ML-r²SCAN+rVV10 predicts that trigonal C$_6$Cs$_2$NCl$_5$ [P$\bar{3}$] has a hole mass of 7.4 m_e. ML-DFT (r2SCAN) gives B$_{17}$Si$_{13.9}$Na$_5$Ti$_{2.7}$O$_{61.3}$ glass (remark: a learned potential made the glass) a static dielectric constant of 4.80. ML-DFT (r2SCAN) gives Y2Sc2AgPd2 [P3m1] a plasma frequency of 2.66 eV. ML-DFT (r2SCAN) predicts that monoclinic Zr$_3$SrCS$_5$ [P2/m] has a shear modulus of 35.8 GPa. ML-DFT (r2SCAN) gives orthorhombic Nb$_3$TlO$_8$ [Cmcm] a mean electron effective mass of 1.46 electron masses. an ML model of a learned potential gives GeSiS glass (atomic ratio Ge:Si:S = 11:6:83) a density of 2.04 g/cm³. ML-DFT (r2SCAN) gives the monoclinic TaInO$_4$ (010) surface [C2/m] (from the bulk band edges) an ionization potential of 7.08 eV. ML-DFT (r2SCAN) gives the interface between Co$_2$B and Ge(110) an interface energy of 1.46 J/m². ML-r²SCAN with HSE06 band edges predicts that a Cu vacancy defect (VCu) in monoclinic TaCu$_3$TeSe$_2$S [Cm] (in the growth that favours it most) (remark: further charges may be stable) has a formation energy with Fermi level in mid gap of 0.10 eV. ML-DFT (r2SCAN) gives the triclinic Ga$_4$CaO$_7$ (01$\bar{1}$) surface [P$\bar{1}$] a surface energy of 1.07 J/m². ML-DD-RSH-CAM gives Pr on Cu's site in Y3CuO5 [C2/m] (remark: further charges may be stable; 4f levels left out) a transition level above valence band (+1/0) of 3.60 eV. ML-DFT (r2SCAN) predicts that hexagonal BeCu$_4$Lu [P$\bar{6}$m2] has a bulk modulus of 126 GPa. ML-r²SCAN+rVV10 with HSE06 band edges gives the LaOBr(001)–In(101) interface an electron barrier of 1.23 eV. ML-r²SCAN+U gives triclinic Sr$_2$MnP$_2$O$_8$ [P$\bar{1}$] a mean electron effective mass of 0.53 electron masses. ML-r²SCAN+rVV10 gives monoclinic ScHgSb [C2/m] a plasma frequency of 2.35 eV. ML-r²SCAN+rVV10 with HSE06 band edges gives the Ti$_2$CCl$_2$/1L-SnSe$_2$ junction (remark: this method failed a lab check) an electron barrier of 0.20 eV.